Estimated by a model fitted to DFT

{"formula": "Imma NiFe2O4(100) [spinel (110)] on I-42d CdSnP2(110)", "xc": "ML-r²SCAN+rVV10", "work per unit area to separate the interface into two free surfaces [J/m2]": 1.4}
{"formula": "Al3Sc(111) on dimolybdenum carbide (101)", "xc": "ML-r²SCAN+rVV10", "remark": "this method has passed no lab check, and failed one on pairs that react", "reversible work per unit area to separate the interface into two free surfaces [J/m2]": 3.5}